CuSbSe2 in P3m1, at 300 K by ML-r²SCAN+rVV10 → kL (no isotope scattering) 1.32 W/m-K
K2SnAs2 in Ibam, no. 72 by ML-r²SCAN+rVV10 → r2SCAN-BTE orientationally averaged lattice thermal conductivity at 300 K in the isotopically pure limit 1.06 W/m-K
SiPtO4 in C2/m, at 300 K by ML-r²SCAN+rVV10 → kL (no isotope scattering) 69 W/m-K
ZrSn(BO3)2 in R-3 by ML-DFT-r2SCAN → r2SCAN-BTE orientationally averaged lattice thermal conductivity at 300 K in the isotopically pure limit 2.56 W/m-K
La2GaBO6 in C2/m, no. 12, at 300 kelvin by ML-DFT-r2SCAN → kL (no isotope scattering) 4.1 W/m-K
CeTm3AgHgAsS9 in C2, no. 5 by ML-DFT-r2SCAN → r2SCAN-BTE orientationally averaged lattice thermal conductivity at 300 K in the isotopically pure limit 0.69 W/m-K
Fr3BP2 in C2/c, no. 15, at 300 kelvin by ML-r²SCAN+rVV10 → kL (no isotope scattering) 0.48 W/m-K
K3AsO3 in P213, no. 198, at 300 kelvin by ML-r²SCAN+rVV10 → kL (no isotope scattering) 0.75 W/m-K
C19H13BrO3S in P-1, at 300 K by ML-DFT-r2SCAN → kL (no isotope scattering) 1.39 W/m-K
MgInBGeN4 in I-4, no. 82, temperature: 300 by ML-DFT-r2SCAN → r2SCAN-BTE orientationally averaged lattice thermal conductivity at 300 K in the isotopically pure limit 35 W/m-K
La2Si2O7 in P1, at 300 K by ML-DFT-r2SCAN → kL (no isotope scattering) 1.91 W/m-K
HfTi2S6 in P-31m, no. 162, at 300 kelvin by ML-r²SCAN+rVV10 → kL (no isotope scattering) 5.5 W/m-K
CsTiWO4(AsO4) in P3, no. 143 by ML-DFT-r2SCAN → r2SCAN-BTE orientationally averaged lattice thermal conductivity at 300 K in the isotopically pure limit 0.92 W/m-K
LiCaZnSiTe4 in I-4 by ML-DFT-r2SCAN → r2SCAN-BTE orientationally averaged lattice thermal conductivity at 300 K in the isotopically pure limit 0.74 W/m-K
Sm2PtO5 in P4/n, no. 85, at 300 kelvin by ML-DFT-r2SCAN → kL (no isotope scattering) 6.1 W/m-K
Al2Ga3Co5O14 in C2/m, no. 12, temperature: 300 by ML-DFT-r2SCAN → r2SCAN-BTE orientationally averaged lattice thermal conductivity at 300 K in the isotopically pure limit 32.4 W/m-K